Note: every value here is a machine-learned estimate of the named method's result; none was calculated or measured. Some random noise has been added.

Entry for an interstitial Fe atom at the buried interface of amorphous Al0.6Si0.4O1.7-covered Si(001) (remark: an idealized interface; a learned potential made the glass): ML-r2SCAN solute segregation energy (energy with the dopant at its preferred interface site less that with it in the semiconductor) = about 0.28 eV.
In the ML-r2SCAN description of Sn substituting for Ge at the plane of contact between Gd5Si3 (relaxed from COD 1533596) and Ge(111) (remark: an idealized interface), the interfacial dopant segregation energy is about -0.16 eV.
The ML-r2SCAN functional places the dopant segregation energy (best interface site relative to the semiconductor interior, negative if the interface is preferred) for one B atom in an interstitial position at the junction of Mo3Ge (A15) and Si(001) (remark: an idealized interface) at about -3.7 eV.
Q: What is the ML-r2SCAN dopant segregation energy (best interface site relative to the semiconductor interior, negative if the interface is preferred) for an extra Ta atom between lattice sites at the buried interface of La-covered Si(111) (remark: an idealized interface)? A: -0.8 eV.
For the Ru interstitial at the junction of amorphous La0.9Ga0.1O1.5 and SiGe(001) (remark: an idealized interface; a learned potential made the glass), the ML-r2SCAN bulk-to-interface transfer energy (dopant energy at the best interface site minus that in the semiconductor) is -0.4 eV.
Result for Se occupying one Ge site located at the Ge(111)/Pt2Ge boundary (remark: an idealized interface), ML-r2SCAN level, segregation energy: -1.0 eV.
ML-r2SCAN | one Hf atom in an interstitial position at the junction of HfIr3 and Si(111) (remark: an idealized interface) | energy of segregation (dopant at the optimal interface site minus dopant in the semiconductor) | -3.04 eV
The bulk-to-interface transfer energy (dopant energy at the best interface site minus that in the semiconductor) for interstitial N at an interface site in the amorphous Al2Mg2O5/Si(001) stack (remark: an idealized interface; a learned potential made the glass), according to ML-r2SCAN, is -1.4 eV.
Turning to substitutional Zn at the Si(001) face beneath a layer of HfGe2 (C49) (remark: an idealized interface), the ML-r2SCAN segregation energy amounts to -1.52 eV.
With the ML-r2SCAN functional, the segregation energy per atom (most stable interface position minus a position inside the semiconductor) for the PtGe2/Si(001) heterointerface hosting interstitial Au (remark: an idealized interface) works out to about -2.1 eV.
The short answer is that the ML-r2SCAN dopant segregation energy (positive if the dopant prefers the semiconductor interior to every interface site) for Cl at an interstitial site at the plane of contact between amorphous Hf0.9Si0.1O1.45N0.36 and SiGe(001) (remark: an idealized interface; a learned potential made the glass) is -4.1 eV.
The energy of segregation (dopant at the optimal interface site minus dopant in the semiconductor) that ML-r2SCAN assigns to the V3Ge/SiGe(110) heterointerface hosting the S_Si substitutional defect (remark: an idealized interface) is -2.52 eV.
We report the ML-r2SCAN solute segregation energy (energy with the dopant at its preferred interface site less that with it in the semiconductor) for the P_Si substitutional defect at the plane of contact between K and Si(001) (remark: an idealized interface) as -1.1 eV.
